| Crystal | Space group | Case | Method | Energy of formation [eV] |
|---|---|---|---|---|
| Na3TlSe3 | P213 | neutral Se vacancy, Se-rich | ML-r2SCAN | 1.4 |
| LiPr2Os2 | Immm | neutral Pr vacancy, Pr-rich | ML-PBEsol | 3.0 |
| Sc2Mn4Fe3C3 | C2/c, #15 | neutral carbon monovacancy (V_C), C-rich | ML-r2SCAN | 1.3 |
| YBi4Zn7 | P-3m1, #164 | neutral bismuth monovacancy (V_Bi), Bi-rich | ML-r2SCAN+rVV10 | 0.9 |
| Ba3FeRu2O9 | P6_3mc, #186 | neutral oxygen monovacancy (V_O), O-rich | ML-r2SCAN+U | 3.2 |
| KSrO2 | Cm, #8 | neutral strontium monovacancy (V_Sr), Sr-rich | ML-r2SCAN | 6.8 |
| KTaOBr2Cl2 | C2 | neutral K vacancy, K-rich | ML-r2SCAN+rVV10 | 5.8 |
| NaScO2 | R-3m | neutral O vacancy, O-rich | ML-r2SCAN | 7.2 |
| Ti4CuAlC2 | P-6m2, #187 | neutral carbon monovacancy (V_C), C-rich | ML-r2SCAN | 3.1 |
| Al3GaN4 | Cm, #8 | neutral aluminum monovacancy (V_Al), Al-rich | ML-r2SCAN | 9.4 |
| Nb5CuPb3 | P63/mcm | neutral Cu vacancy, Cu-rich | ML-r2SCAN | 0.8 |
| MoSi2O6 | C2/c, #15 | neutral molybdenum monovacancy (V_Mo), Mo-rich | ML-r2SCAN+U | 7.4 |
| Cu2MgZn | P4/mmm | neutral Zn vacancy, Zn-rich | ML-r2SCAN | 1.0 |
| palladium silicide | Pnma, #62 | neutral palladium monovacancy (V_Pd), Pd-rich | ML-r2SCAN | 1.6 |
| wurtzite-stannite copper magnesium tin sulfide | - | neutral copper monovacancy (V_Cu), Cu-rich | ML-r2SCAN+rVV10 | 0.7 |
| Al3BC | P3m1 | neutral Al vacancy, Al-rich | ML-r2SCAN | 1.2 |
| NaLi7Cu8Sb8 | P6_3mc, #186 | neutral lithium monovacancy (V_Li), Li-rich | ML-r2SCAN+rVV10 | 1.3 |
| BGaN2 | Pmc21 | neutral N vacancy, N-rich | ML-r2SCAN | 4.4 |
| KTm2Cu3S5 | Cmcm | neutral S vacancy, S-rich | ML-r2SCAN | 3.5 |
| LiFeTiO4 | Imma | neutral O vacancy, O-rich | ML-r2SCAN+U | 4.3 |
| Ca2Ti3Ta4O18 | R32, #155 | neutral oxygen monovacancy (V_O), O-rich | ML-r2SCAN+U | 5.3 |
| CsBO2 | P41212 | neutral O vacancy, O-rich | ML-r2SCAN | 6.2 |
| Ti4GeN3 | P6_3/mmc, #194 | neutral nitrogen monovacancy (V_N), N-rich | ML-r2SCAN | 3.2 |
| LaY2ScSe6 | R3, #146 | neutral yttrium monovacancy (V_Y), Y-rich | ML-r2SCAN | 8.1 |
| ScNiIn2 | Cmcm | neutral In vacancy, In-rich | ML-r2SCAN | 1.8 |
| Ba7Ca2As2W2O18 | P-1 | neutral Ba vacancy, Ba-rich | ML-r2SCAN | 6.7 |
| Nb3Si | P4_2/n, #86 | neutral niobium monovacancy (V_Nb), Nb-rich | ML-r2SCAN | 3.1 |
| PbSn3O8 | P-3m1, #164 | neutral tin monovacancy (V_Sn), Sn-rich | ML-r2SCAN | 10.8 |
| Cu15Nb2V3S20 | P-42m, #111 | neutral sulfur monovacancy (v_S), S-rich | ML-r2SCAN+rVV10 | 3.8 |
| Y2Fe4Zn13 | R3m, #160 | neutral zinc monovacancy (V_Zn), Zn-rich | ML-r2SCAN | 0.9 |
| Mg6TiO8 | Cmcm, #63 | neutral oxygen monovacancy (V_O), O-rich | ML-r2SCAN | 6.9 |
| lacunar spinel GaTa4Se8 | - | neutral selenium monovacancy (V_Se), Se-rich | ML-r2SCAN+rVV10 | 3.4 |